Calculated results with some random noise added

hafnon, HfSiO4, Al on Si's site next to interstitial H / approximate HSE06 / energy of the +1/0 transition below the conduction band bottom 6.9 eV
AlAs in F-43m, diffusing Au interstitials [-1], zinc-blende / approximate r2SCAN / migration barrier (in all three dimensions) 0.82 eV
B1 MgO, Li substituting for Mg directly beside N on the O sublattice / approximate HSE06 / binding energy (positive if they attract) (Li_Mg(0) + N_O(+3) → Li_Mg–N_O(+3)) 3.59 eV
silicon, Sb_Si-Sb_Si complex / approximate HSE06 / complex binding energy, Sb_Si(+1) + Sb_Si(+1) → Sb_Si–Sb_Si(+2) -0.36 eV
4H-SiC, complex of phosphorus at a carbon site and a vacant carbon site / approximate HSE06 / binding energy (positive if they attract) (Fermi level at the conduction band's bottom) 1.9 eV
monoclinic HfO2, single Nb atom replacing Hf and the N interstitial on neighbouring sites / approximate HSE06 (remark: Nb_Hf–N_i(-2) can rearrange into a lower defect; Nb_Hf–N_i(-3) can rearrange into a lower defect; Nb_Hf–N_i can rearrange into a lower defect) / ε(-2/-3) above the valence band maximum 4.23 eV
wurtzite AlN, Si on Al's site next to a vacancy of N / approximate HSE06 / binding energy (positive if they attract) (Si_Al(+1) + v_N(+1) → Si_Al–v_N(+2)) -1.3 eV
bixbyite Y2O3, Si-on-Y substitution as a nearest neighbour of Ge at a site normally held by Y / approximate HSE06 (remark: the host may rearrange around Ge_Y–Si_Y(+4)) / fixed-charge binding energy (q = +4) 1.05 eV
monoclinic ZrO2, Hf_Zr-Y_Zr complex / approximate HSE06 / binding energy (positive if they attract) (Hf_Zr(0) + Y_Zr(0) → Hf_Zr–Y_Zr(0)) 0.07 eV
cubic BAs, V_As vacancy beside C in place of one As atom / approximate HSE06 (remark: C_As–v_As(-1) can rearrange into a lower defect; v_As(0) can rearrange into a lower defect) / stabilization energy of the pair in C_As(-1) + v_As(0) → C_As–v_As(-1) 0.26 eV
bixbyite In2O3, Zn_In substitutional defect immediately neighbouring Zn substituting for In / approximate HSE06 / binding energy (positive if they attract) (between neutral defects) 1.65 eV
Al in Fm-3m, Re hopping via vacancies, fcc, on Al's site, paired with a vacancy of Al / approximate r2SCAN (remark: The lowest form has the vacancy as far from the guest as the definition allows, so they may repel, and be kept together only by the definition) / migration barrier (in all three dimensions) 2.57 eV